MoTlK2F6 (P21/c), calculated at 300 K by ML-r²SCAN+U → isotopically pure lattice thermal conductivity 0.59 W/(m K)
W3NiAlMn3O14 (C2/c) by ML-r²SCAN+U and HSE06 → static permittivity 15.2
amorphous Zn43Ga34W23 oxide by ML-r²SCAN+rVV10 (remark: a learned potential made the glass) → density 5.69 g/cm³
Rh3Y2Sb (P-3m1) by ML-r²SCAN → shear modulus 25.1 GPa